Machine-learning estimates, not calculations

surrogate hybrid DFT (HSE06) run on 2H-molybdenum disulfide (P63/mmc, #194), Mg–F complex (Mg(Mo)–F(S)) (remark: shallow levels aren't counted) finished: transition level above valence band (-1/-2) = 0.79 eV
surrogate hybrid DFT (HSE06) run on monoclinic zirconia (P21/c, #14), S–Al complex (S(O)–Al(Zr)) (remark: shallow levels aren't counted) finished: transition level above valence band (+7/+5) = 0.59 eV
ML-hybrid DFT (HSE06) run on hafnium oxide (HfO2) (Pca21, #29), vacancy–Se complex (V(O)–Se(O)) (remark: shallow levels aren't counted) finished: transition level above valence band (-2/-3) = 5.81 eV
ML-estimated hybrid DFT (HSE06) run on 3C-SiC (F-43m), Cl on C's site next to O on C's site (remark: shallow levels aren't counted) finished: transition level above valence band (+3/+2) = 1.4 eV
ML-estimated hybrid DFT (HSE06) run on hafnium silicate (HfSiO4) (I41/amd, #141), Be–Al complex (Be(i)–Al(Si)) (remark: shallow levels aren't counted) finished: transition level above valence band (-1/-3) = 7.2 eV
ML-hybrid DFT (HSE06) run on zinc oxide (ZnO), substitutional Ga on the O site complexed with substitutional B on the Zn site (remark: shallow levels aren't counted) finished: transition level above valence band (+4/+2) = 0.57 eV
ML-predicted hybrid DFT (HSE06) run on silicon (Si), N–Li complex (N(i)–Li(i)) (remark: shallow levels aren't counted) finished: transition level above valence band (+1/0) = 0.17 eV
ML-estimated hybrid DFT (HSE06) run on diamond (carbon), Pt–P complex (Pt(C)–P(C)) (remark: shallow levels aren't counted) finished: transition level above valence band (+2/+1) = 0.11 eV
ML-hybrid DFT (HSE06) run on ordered Hf0.5Zr0.5O2 (Pc, #7), Ta–Mn complex (Ta(Hf)–Mn(Hf)), ordered arrangement of the alloy atoms (remark: shallow levels aren't counted) finished: transition level above valence band (-3/-4) = 5.45 eV
ML-estimated hybrid DFT (HSE06) run on monoclinic gallium oxide, vacancy–Y complex (V(Ga)–Y(Ga)) (remark: shallow levels aren't counted) finished: transition level above valence band (-1/-2) = 2.05 eV
estimated hybrid DFT (HSE06) run on wurtzite beryllium oxide, S–F complex (S(O)–F(O)) (remark: shallow levels aren't counted) finished: transition level above valence band (+2/+1) = 0.79 eV
ML-predicted hybrid DFT (HSE06) run on hexagonal germanium dioxide, Ti–Hf complex (Ti(Ge)–Hf(Ge)) (remark: shallow levels aren't counted) finished: transition level above valence band (+1/0) = 0.59 eV
surrogate hybrid DFT (HSE06) run on cubic yttrium oxide, Zr–S complex (Zr(Y)–S(O)) (remark: shallow levels aren't counted) finished: transition level above valence band (+3/+1) = 1.43 eV
estimated hybrid DFT (HSE06) run on rutile tin dioxide, Li–Al complex (Li(Sn)–Al(Sn)) (remark: shallow levels aren't counted) finished: transition level above valence band (-2/-3) = 1.92 eV
estimated hybrid DFT (HSE06) run on zinc-blende GaAs (F-43m), interstitial Li next to interstitial Mn (remark: shallow levels aren't counted) finished: transition level above valence band (+2/+1) = 0.6 eV
ML-hybrid DFT (HSE06) run on h-boron nitride (P63/mmc, #194), Na–Al complex (Na(B)–Al(B)) (remark: shallow levels aren't counted) finished: transition level above valence band (+1/0) = 0.27 eV